Estimated by a model fitted to DFT

Q: What does estimated HSE06 give for a Li interstitial next to an extra, interstitial Ni atom in monoclinic HfO2 (P21/c)?
A: The complex binding energy for total charge +3 is -0.27 eV.